# A fitted model's guesses for possibly hypothetical materials (not simulated directly)

Compound & Space group & Theory & Result \\
\hline
Rh$_{5}$AgSc$_{6}$ & Immm & ML-r²SCAN & Young's modulus E 122 GPa \\
NbCdO$_{3}$ & Pnma & ML-r²SCAN & hyperbolic window width 0.007 eV \\